tetragonal AlGa4BeIr6(1 1 3) surface (P4mm); ML-LDA; surface energy per unit area 2.01 J m⁻²
orthorhombic Zn4Sr(1 5 0) surface (Cmcm); ML-r²SCAN; surface energy per unit area 0.85 J m⁻²
tetragonal ZnMgTe2(1 0 2) surface (I-42d); ML-r²SCAN; surface energy per unit area 0.36 J m⁻²
monoclinic Ta3ScCaN5(1 1 -2) surface (C2/m); ML-r²SCAN; surface energy per unit area 1.29 J m⁻²
orthorhombic In3Hg3Zr2(0 1 0) surface (Pmmm); ML-r²SCAN; surface energy per unit area 1.00 J m⁻²
Ca7Ta8Pb3O3 (Cm), (001) surface; ML-r²SCAN; surface energy per unit area 0.57 J m⁻²
orthorhombic Li12ZrFe2H16Rh2(0 1 0) surface (Cmmm); ML-r²SCAN; surface energy per unit area 0.51 J m⁻²
hexagonal HgAuY3Se7(10-11) surface (P6_3); ML-r²SCAN; surface energy per unit area 0.48 J m⁻²
cubic GaIr2(1 0 0) surface (Fm-3m); ML-r²SCAN; surface energy per unit area 2.06 J m⁻²
hexagonal vanadium monosulfide (VS) (P-6m2), (10-11) face; ML-GGA-PBEsol; surface energy per unit area 1.40 J m⁻²
monoclinic Ag3CsTe2(1 1 1) surface (C2/m); ML-r²SCAN+rVV10; surface energy per unit area 0.39 J m⁻²
Be4STe3 (Pmn21), (110) surface; ML-r²SCAN+rVV10; surface energy per unit area 0.48 J m⁻²